Surrogate-model predictions

bixbyite In2O3, Te_O substitution beside scandium substituting for indium | ML-predicted HSE06 | reaction energy gain for Sc_In(0) + Te_O(+6) → Sc_In–Te_O(+6): 0.61 eV
3C-SiC, B_C-O_i complex | estimated HSE06 | neutral binding energy: 1.55 eV
InGaZnO4 (P2/m), Li on Zn's site next to Ta on In's site, an ordered alloy | surrogate HSE06 | binding energy (positive if they attract) (Li_Zn(-1) + Ta_In(+2) → Li_Zn–Ta_In(+1)): 0.74 eV
C (Fd-3m), one H atom in an interstitial position next to Ti at a site normally held by C | ML-estimated HSE06 | defect-pair binding energy for Ti_C(0) + H_i(0) → Ti_C–H_i(0): 0.44 eV
HfZrO4 (Pc), S-on-O substitution and one Li atom in an interstitial position side by side, an ordered alloy | surrogate HSE06 | fixed-charge binding energy (q = -1): 0.45 eV
wurtzite GaN (P63mc), Ga_i-N_i complex | ML-HSE06 | charge-neutral pair binding energy: 3.03 eV
polar orthorhombic HfO2 (Pca21), C on O's site next to interstitial F | estimated HSE06 | binding energy (positive if they attract) (C_O(+4) + F_i(-1) → C_O–F_i(+3)): 2.19 eV
diamond cubic Si (Fd-3m), complex of a Fe atom at an interstitial site and a Fe interstitial | surrogate HSE06 | complex binding energy, Fe_i(0) + Fe_i(0) → Fe_i–Fe_i(0): 0.35 eV
beta-Si3N4, nearest-neighbor pair of Ca at a Si site and substitutional C on the N sublattice | ML-estimated HSE06 | fixed-charge binding energy (q = -1): 1.2 eV
wurtzite ZnO (P63mc), S on O's site next to Sc on Zn's site | estimated HSE06 | binding energy, neutral complex from neutral partners: -0.22 eV
bixbyite Y2O3, F occupying one O site adjacent to an extra Li atom between lattice sites | estimated HSE06 | binding energy (Fermi level at the conduction band's bottom): 0.13 eV
monoclinic ZrO2, V_Zr defect adjacent to the V_Zr defect | surrogate HSE06 | binding energy (positive if they attract) (v_Zr(-1) + v_Zr(-1) → v_Zr–v_Zr(-2)): 1.49 eV
β-Ga2O3, K interstitial and a single F atom replacing O side by side | ML-predicted HSE06 | binding energy at E_F = the host's own trapped hole's level: -0.36 eV
CuAu-I ordered InGaAs2 (P-4m2), complex of Al substituting for In and a Zn atom occupying a Ga site, an ordered alloy | ML-estimated HSE06 | fixed-charge binding energy for Al_In(0) + Zn_Ga(-1) → Al_In–Zn_Ga(-1): -0.01 eV
Si2N2O (Cmc21), As_Si substitution next to an In_Si substitution | surrogate HSE06 | complex binding energy, As_Si(-1) + In_Si(-1) → As_Si–In_Si(-2): -0.4 eV
c-BN, Ti_B-Zn_B pair | ML-estimated HSE06 | complex binding energy, Ti_B(+1) + Zn_B(0) → Ti_B–Zn_B(+1): 0.41 eV
bixbyite Sc2O3, Cd_Sc-F_O pair | ML-estimated HSE06 | binding energy for E_F pinned at the conduction band's bottom: 0.45 eV
rhombohedral LaAlO3, nearest-neighbour pair of I at a site normally held by O and the Hf_Al substitutional defect | surrogate HSE06 | pair binding energy for a Fermi level at the conduction band's bottom: -0.02 eV
anatase TiO2, Ga at a site normally held by Ti immediately neighbouring one Cr atom in an interstitial position | ML-HSE06 | complex binding energy, Ga_Ti(-1) + Cr_i(+2) → Ga_Ti–Cr_i(+1): 0.53 eV
zinc-blende GaAs (F-43m), As on Ga's site next to Sb on Ga's site | surrogate HSE06 | binding energy of the +1 complex: 0.3 eV
periclase (MgO), substitutional Zn on the Mg site in the first coordination shell of N at a site normally held by O | ML-estimated HSE06 | stabilization energy of the pair in N_O(0) + Zn_Mg(0) → N_O–Zn_Mg(0): 0.43 eV
θ-Al2O3, complex of a missing O atom and a Li interstitial | surrogate HSE06 | binding energy of the neutral pair: 1.71 eV
α-quartz SiO2 (P3221), complex of an O_Si substitution and sulfur at an oxygen site | estimated HSE06 | energy released by the reaction O_Si(+1) + S_O(0) → O_Si–S_O(+1): 3.11 eV
diamond-cubic Ge (Fd-3m), nearest-neighbor pair of interstitial chlorine and titanium at a germanium site | ML-predicted HSE06 | binding energy in the neutral charge state: 0.53 eV
zinc-blende GaSb, lithium interstitial next to a lithium atom at an interstitial site | surrogate HSE06 | binding energy of the pair in charge state +2: -0.19 eV
wurtzite BeO, first-neighbour pair formed by Sr substituting for Be and F at a site normally held by O | estimated HSE06 | complex binding energy, F_O(-3) + Sr_Be(0) → F_O–Sr_Be(-3): 2.68 eV
wurtzite AlN, Ti substituting for Al and a single C interstitial on neighbouring sites | surrogate HSE06 | E_B (neutral): 1.65 eV
zircon-type ZrSiO4, Sb_Zr substitution next to substitutional Sn on the Zr sublattice | ML-predicted HSE06 | binding energy of the +1 complex: -0.02 eV